ML-r²SCAN, quasi-harmonic to first order predicts that SrZr2CuSiSnPd2 (P4/nmm) has an αV/3 at 300 K (r2SCAN) of 11.3 ×10⁻⁶ K⁻¹.
ML-r²SCAN+rVV10, quasi-harmonic to first order predicts that Mn6Se4Te13Tl7 (P3m1, #156) has an αV/3 at 300 K (r2SCAN) of 17.5 ×10⁻⁶ K⁻¹.
ML-r²SCAN, quasi-harmonic to first order predicts that MnZr5 (C2/m, #12) has an αV/3 at 300 K (r2SCAN) of 8.4 ×10⁻⁶ K⁻¹.
ML-r2SCAN meta-GGA predicts that BaO18Ra2 (R-3m, #166) has an αV/3 at 300 K of 35.7 ×10⁻⁶ K⁻¹.
ML-r2SCAN meta-GGA gives Ge2ZrN2 (R-3m) an αV/3 at 300 K of 8.5 ×10⁻⁶ K⁻¹.
ML-r²SCAN, quasi-harmonic to first order predicts that N8Nb5 (Cmm2, #35) has an αV/3 at 300 K (r2SCAN) of 5.5 ×10⁻⁶ K⁻¹.
ML-r²SCAN, quasi-harmonic to first order predicts that ZnZr(BO3)2 (Pm) has an αV/3 at 300 K (r2SCAN) of 5.0 ×10⁻⁶ K⁻¹.
ML-r²SCAN, quasi-harmonic to first order gives Cu2LaMg (Fm-3m, #225) an αV/3 at 300 K (r2SCAN) of 19.6 ×10⁻⁶ K⁻¹.
ML-r²SCAN, quasi-harmonic to first order gives CMnRu2 (Cm, #8) an αV/3 at 300 K (r2SCAN) of 7.5 ×10⁻⁶ K⁻¹.
ML-r²SCAN, quasi-harmonic to first order predicts that AgCa2 (P4/mmm, #123) has an αV/3 at 300 K (r2SCAN) of 18.9 ×10⁻⁶ K⁻¹.
ML-r2SCAN meta-GGA gives GaIr7Mn9Ta (P-62c, #190) an αV/3 at 300 K of 9.8 ×10⁻⁶ K⁻¹.
ML-r2SCAN meta-GGA predicts that Mn7N8Zr (Fm-3m, #225) has an αV/3 at 300 K of 9.5 ×10⁻⁶ K⁻¹.
ML-r²SCAN, quasi-harmonic to first order predicts that AlCrHgSc (F-43m, #216) has an αV/3 at 300 K (r2SCAN) of 15.8 ×10⁻⁶ K⁻¹.
ML-r²SCAN, quasi-harmonic to first order predicts that Bi6InLiMn4 (P-42m, #111) has an αV/3 at 300 K (r2SCAN) of 16.4 ×10⁻⁶ K⁻¹.
ML-r2SCAN meta-GGA predicts that GeRu (Pnma, #62) has an αV/3 at 300 K of 8.3 ×10⁻⁶ K⁻¹.
ML-r2SCAN meta-GGA predicts that ordered BaGe0.5Si0.5 (Amm2, #38) has an αV/3 at 300 K of 15.0 ×10⁻⁶ K⁻¹.
ML-r2SCAN meta-GGA gives Ir3ScSi2 (P6/mmm, #191) an αV/3 at 300 K of 8.0 ×10⁻⁶ K⁻¹.
ML-r²SCAN, quasi-harmonic to first order gives AlO4ScZn (P4_122, #91) an αV/3 at 300 K (r2SCAN) of 6.6 ×10⁻⁶ K⁻¹.
ML-r²SCAN, quasi-harmonic to first order gives Eu3ZnB9O20 (P3) an αV/3 at 300 K (r2SCAN) of 5.4 ×10⁻⁶ K⁻¹.
ML-r2SCAN meta-GGA gives In7Sn5 (Pmm2, #25) an αV/3 at 300 K of 21.9 ×10⁻⁶ K⁻¹.
ML-r²SCAN, quasi-harmonic to first order predicts that LaLiO2 (R-3m, #166) has an αV/3 at 300 K (r2SCAN) of 12.8 ×10⁻⁶ K⁻¹.
ML-r2SCAN meta-GGA predicts that Cu2GaY3 (P4/mmm, #123) has an αV/3 at 300 K of 13.3 ×10⁻⁶ K⁻¹.
ML-r²SCAN, quasi-harmonic to first order gives S8YZr4 (R-3m, #166) an αV/3 at 300 K (r2SCAN) of 10.7 ×10⁻⁶ K⁻¹.
ML-r²SCAN, quasi-harmonic to first order gives Y4Co3Ga16 (P4/mmm) an αV/3 at 300 K (r2SCAN) of 13.0 ×10⁻⁶ K⁻¹.
ML-r²SCAN, quasi-harmonic to first order gives Be2Si (P6_3/mmc, #194) an αV/3 at 300 K (r2SCAN) of 14.3 ×10⁻⁶ K⁻¹.
ML-r²SCAN, quasi-harmonic to first order predicts that CrInV2 (F-43m, #216) has an αV/3 at 300 K (r2SCAN) of 11.7 ×10⁻⁶ K⁻¹.
ML-r²SCAN, quasi-harmonic to first order predicts that BaIr3Zn2 (P6/mmm, #191) has an αV/3 at 300 K (r2SCAN) of 10.3 ×10⁻⁶ K⁻¹.
ML-r²SCAN+rVV10, quasi-harmonic to first order gives Bi2Ti (Pnnm, #58) an αV/3 at 300 K (r2SCAN) of 12.5 ×10⁻⁶ K⁻¹.
ML-r²SCAN, quasi-harmonic to first order predicts that Al5Ni4Zn7 (P4mm, #99) has an αV/3 at 300 K (r2SCAN) of 16.0 ×10⁻⁶ K⁻¹.
ML-r2SCAN meta-GGA gives BeNi7 (Fm-3m, #225) an αV/3 at 300 K of 11.1 ×10⁻⁶ K⁻¹.
ML-r²SCAN, quasi-harmonic to first order predicts that CrNi (P4/mmm, #123) has an αV/3 at 300 K (r2SCAN) of 12.0 ×10⁻⁶ K⁻¹.
ML-r²SCAN, quasi-harmonic to first order predicts that BeMnOs (Ima2, #46) has an αV/3 at 300 K (r2SCAN) of 8.1 ×10⁻⁶ K⁻¹.